Surrogate-model predictions

orthorhombic NiSi(011) grown on trigonal Ti3O(10-10) by ML-r²SCAN+rVV10 -> work per unit area to separate the interface into two free surfaces 3.77 J/m²
P63/mmc Ti3Al(0001) on Fm-3m CsF(100) by ML-r²SCAN+rVV10 (remark: this method failed a lab check: work of separation) -> work per unit area to separate the interface into two free surfaces 0.8 J/m²
ilmenite-type CaSnO3(01-12) grown on rhombohedral SrCN2(01-12) by ML-r²SCAN+rVV10 -> work per unit area to separate the interface into two free surfaces 1.1 J/m²
F-43m TiPtSn(110) on I-42d AgGaTe2(110) by ML-r²SCAN+rVV10 -> work per unit area to separate the interface into two free surfaces 1.84 J/m²
R-3m PtTe(0001) on Pm-3m FeCo(110) by ML-r²SCAN+rVV10 -> work per unit area to separate the interface into two free surfaces 1.98 J/m²
hexagonal Re(0001) grown on hexagonal Hf5Si3(0001) by ML-r²SCAN+rVV10 -> work per unit area to separate the interface into two free surfaces 4.29 J/m²
hexagonal Ti2GaC(0001) grown on cubic MgAl2O4(111) by ML-r²SCAN+rVV10 (remark: this method failed a lab check: work of separation) -> work per unit area to separate the interface into two free surfaces 2.67 J/m²
fcc Au(111) grown on tetragonal VNi3(112) by ML-r²SCAN+rVV10 -> work per unit area to separate the interface into two free surfaces 3.36 J/m²
orthorhombic LaScO3(100) grown on perovskite YScO3(100) by ML-r²SCAN+rVV10 -> work per unit area to separate the interface into two free surfaces 3.12 J/m²
cubic BaO(100) grown on fluorite ThO2(110) by ML-r²SCAN+rVV10 -> work per unit area to separate the interface into two free surfaces 1.37 J/m²
orthorhombic RuGa2(001) grown on cubic InP(111)A by ML-r²SCAN+rVV10 -> work per unit area to separate the interface into two free surfaces 1.92 J/m²
cubic YH2(110) grown on rhombohedral RbSmO2(0001) by ML-r²SCAN+rVV10 (remark: this method failed a lab check: work of separation) -> work per unit area to separate the interface into two free surfaces 0.24 J/m²
Aea2 Si2CN4(100) on Fm-3m CaTe(100) by ML-r²SCAN+rVV10 -> work per unit area to separate the interface into two free surfaces 0.92 J/m²
tetragonal PdHg(111) grown on tetragonal Ti2N(110) by ML-r²SCAN+rVV10 -> work per unit area to separate the interface into two free surfaces 4.07 J/m²
Fm-3m Ag(111) on I4/m Ti5Te4(110) by ML-r²SCAN+rVV10 -> work per unit area to separate the interface into two free surfaces 1.02 J/m²
rock-salt GdSb(100) grown on hexagonal GaS(0001) by ML-r²SCAN+rVV10 (remark: this method failed a lab check: work of separation) -> work per unit area to separate the interface into two free surfaces 0.9 J/m²